Estimates only: a machine-learned model predicted what each named method would give, and no value below is a calculation or measurement. Some random noise has been added.

If you need the binding energy (energy released on pairing) for neutral pair from neutral constituents for a Te_O-V_Ti pair in anatase TiO2 (I4_1/amd, No. 141), ML-predicted HSE06 gives 7.1 eV.
Within ML-predicted HSE06, the defect-defect binding energy for the nearest-neighbour pair of C occupying one W site and one O atom adsorbed on the sheet in 1L-WS<sub>2</sub> (remark: all defects neutral) comes to 1.28 eV.
With exchange and correlation described by ML-predicted HSE06, the binding energy (positive if they attract) (between neutral defects) for the Cl<sub>N</sub>-Ag<sub>Al</sub> complex in wurtzite AlN is 5.3 eV.
We report the ML-predicted HSE06 Eb for neutral defects (> 0 is attractive) for a Ta–Ti defect pair (Ta_Si–Ti_i) in zinc-blende SiC as about 0.56 eV.
Within ML-predicted HSE06, the association energy (positive = bound) for neutral pair from neutral constituents for the Sb-H pair (SbO–HO) in wurtzite zinc oxide comes to about 0.5 eV.
Result for a Pd–Sb defect pair (Pd$_{\mathrm{i}}$–Sb$_{\mathrm{O}}$) in zirconium orthosilicate (ZrSiO$_4$) (I4$_1$/amd), ML-predicted HSE06 level, complex binding energy (positive if bound) for neutral pair from neutral constituents: about 4.3 eV.
Density functional theory with ML-predicted HSE06 puts the E_bind for neutral defects (> 0 is attractive) for a silicon-on-phosphorus substitution neighboring a bismuth-on-phosphorus substitution in zinc-blende GaP (No. 216) at 0.52 eV.
The ML-predicted HSE06 prediction for the binding energy of the complex for neutral pair from neutral constituents (positive = bound) of a Sb atom occupying an O lattice site complexed with the Ti interstitial in bixbyite In$_2$O$_3$ is 1.65 eV.
The table lists the ML-predicted HSE06 binding energy (positive if they attract) (between neutral defects) for the (Pt_i + C_Al) complex in θ-Al2O3 as 2.7 eV.
